Crystal; Symmetry; Case; Functional; Remark; Ionisation energy [eV]
triclinic C16H22O14P4Pr2; P-1; (001) facet, from the bulk band edges; ML-DFT (r2SCAN); 4f levels left out; 6.5
C18H15ClN2O2; P-1; (110) surface, from the bulk band edges; ML-hybrid DFT (HSE06); -; 5.9
double perovskite NiMnSc2O6; -; (111) facet, from the bulk band edges; ML-hybrid DFT (HSE06); -; 7.4
monoclinic Ga2TaO5; C2/c; (010) facet, from the bulk band edges; ML-DFT (r2SCAN); -; 6.5
ZnBiF5; C2/c; (110) surface, from the bulk band edges; ML-hybrid DFT (HSE06); -; 8.8
tetragonal Ta2SnO6; P4_2/mnm; (001) facet, from the bulk band edges; ML-hybrid DFT (HSE06); -; 5.3
orthorhombic Mg3Zn9P8S8; Pmc2_1; (010) facet, from the bulk band edges; ML-DFT (r2SCAN); -; 5.1
orthorhombic K2NaBSb2; Ibam; (001) facet, from the bulk band edges; ML-hybrid DFT (HSE06); -; 2.4
monoclinic FeAlO(PO4); P2_1/c; (010) facet, from the bulk band edges; ML-r²SCAN+U; -; 6.7
Ca3Pb2Cl4F6; P42/mnm; (110) surface, from the bulk band edges; ML-hybrid DFT (HSE06); -; 7.8
monoclinic La3AlCrO7; P2_1; (110) facet, from the bulk band edges; ML-hybrid DFT (HSE06); -; 3.7
tetragonal Sr3Fe2O6; I4/mmm; (001) facet, from the bulk band edges; ML-r²SCAN+U; -; 4.3
hexagonal Y3WO6(BO3); P6_3; (10-10) facet, from the bulk band edges; ML-DFT (r2SCAN); -; 7.9
rhombohedral CaSnF6; R-3; (10-14) facet, from the bulk band edges; ML-r²SCAN+U; -; 10.7
trigonal LaCeO2Se; P321; (01-11) facet, from the bulk band edges; ML-DFT (r2SCAN); -; 3.0
tetragonal Ca5HN3; I-4; (102) facet, from the bulk band edges; ML-DFT (r2SCAN); -; 3.0
trigonal MgMnGe2O6; P-3m1; (20-21) facet, from the bulk band edges; ML-r²SCAN+U; -; 5.9
K5(AsO4)F2; Amm2; (010) surface, from the bulk band edges; ML-DFT (r2SCAN); -; 4.1
tetragonal Na2PdS2; P-42c; (211) facet, from the bulk band edges; ML-hybrid DFT (HSE06); -; 5.4
orthorhombic RbCuUSe3; Cmcm; (101) facet, from the bulk band edges; ML-r²SCAN+rVV10; -; 4.4
orthorhombic InNaO4; Cmmm; (131) facet, from the bulk band edges; ML-hybrid DFT (HSE06); -; 6.4
Sr2TlNbO6; I4/m; (001) surface, from the bulk band edges; ML-DFT (r2SCAN); -; 5.0
Te3SO8; P-1; (001) surface, from the bulk band edges; ML-r²SCAN+rVV10; -; 6.6
monoclinic KZnInSe3; Cm; (31-1) facet, from the bulk band edges; ML-hybrid DFT (HSE06); -; 5.7
orthorhombic CdGaSb3; Pna2_1; (120) facet, from the bulk band edges; ML-hybrid DFT (HSE06); -; 4.7
trigonal Rb2TcF6; P-3m1; (01-12) facet, from the bulk band edges; ML-hybrid DFT (HSE06); -; 7.8
monoclinic Ca2SnSbAs; P2_1/m; (20-1) facet, from the bulk band edges; ML-hybrid DFT (HSE06); -; 3.8
tetragonal BaLuAgSe3; P-4m2; (001) facet, from the bulk band edges; ML-DFT (r2SCAN); -; 4.1
orthorhombic HfZn2O3; Immm; (100) facet, from the bulk band edges; ML-DFT (r2SCAN); -; 4.5
monoclinic Ti4V3Ag3C2O13; P2_1; (10-2) facet, from the bulk band edges; ML-DFT (r2SCAN); -; 5.4
hexagonal LaHfO3F; P-62c; (10-12) facet, from the bulk band edges; ML-hybrid DFT (HSE06); -; 6.9
Bi4Te5S; Cm; (010) surface, from the bulk band edges; ML-DFT (r2SCAN); -; 5.0